Task: estimate the ML-r2SCAN+rVV10 result for amorphous Al54Y34Sr12 oxynitride with 20% N (remark: a learned potential made the glass).
Answer: density ρ 4.05 g/cm3